These calculated values have been blurred a little, so none is exact.

At the approximate HSE06 level, the segregation energy (from the interior of Si) for In in place of Ge or Si at the interface of Si0.5Ge0.5 on Si(001) (1.69×10¹⁴ per cm²) (remark: the alloy is an ordered stand-in) is -0.34 eV.
Question: For the Ge/Si0.25Ge0.75(001) heterojunction with an interfacial Ge or Si atom replaced by B (impurity sheet density 1.59×10¹⁴ cm⁻²) (remark: the alloy is an ordered stand-in), what is the segregation energy (from the interior of Si0.25Ge0.75) in approximate HSE06? Answer: about -0.14 eV.
The predicted segregation energy (from the interior of Si0.75Ge0.25) for Al in place of Ge or Si at the interface of Si0.75Ge0.25 on Si(110) (1.19×10¹⁴ per cm²) (remark: the alloy is an ordered stand-in), using approximate r2SCAN, is about -0.04 eV.
Property: segregation energy (from the interior of In0.5Ga0.5As); system: Se substituting for As or P at the In0.5Ga0.5As/InP(001) interface (impurity sheet density 1.43×10¹⁴ cm⁻²); approximate HSE06 value: about 0.00 eV.
The entry for Br as an interstitial at the interface of Ge on Si(110) (0.8×10¹⁴ per cm²) (remark: another sort of site lies lower) records the approximate r2SCAN segregation energy (from the interior of Si) as about -0.3 eV.
Note that the approximate r2SCAN segregation energy (from the interior of Al0.25Ga0.75As) for P in place of As at the interface of Al0.25Ga0.75As on GaAs(001) (0.78×10¹⁴ per cm²) is about -0.02 eV.
For Se incorporated on Ge or Si sites at the boundary between the Ge layer and the underlying Si(001) (impurity sheet density 1.69×10¹⁴ cm⁻²), approximate HSE06 gives the segregation energy (from the interior of Si) as about -0.03 eV.
For selenium substituted for germanium or silicon at the interface of Si0.5Ge0.5 grown on Si(110) (impurity sheet density 0.6×10¹⁴ cm⁻²) (remark: the alloy is an ordered stand-in), we find the approximate r2SCAN segregation energy (from the interior of Si) to be 0.07 eV.
The approximate r2SCAN functional places the segregation energy (from the interior of Si) for Be substituting for Ge or Si at the Si/Si0.75Ge0.25(001) interface (impurity sheet density 1.66×10¹⁴ cm⁻²) (remark: the alloy is an ordered stand-in) at -0.24 eV.
The approximate r2SCAN number for the segregation energy (from the interior of GaN) of S incorporated on the N sublattice at the In0.25Ga0.75N-on-GaN(0001) interface (impurity sheet density 0.95×10¹⁴ cm⁻²) is -0.64 eV.
The approximate r2SCAN segregation energy (from the interior of GaAs) for Sn substituting for Al or Ga at the Al0.5Ga0.5As/GaAs(001) interface (impurity sheet density 1.56×10¹⁴ cm⁻²) is about 0.0 eV.
For Sc in place of Al or Ga at the interface of Al0.25Ga0.75N on GaN(0001) (0.95×10¹⁴ per cm²), the approximate r2SCAN segregation energy (from the interior of GaN) is about -0.1 eV.
For phosphorus substituted for germanium or silicon at the interface of Si0.5Ge0.5 grown on Si(110) (impurity sheet density 1.19×10¹⁴ cm⁻²) (remark: the alloy is an ordered stand-in), the segregation energy (from the interior of Si0.5Ge0.5) expected from approximate r2SCAN is -0.1 eV.
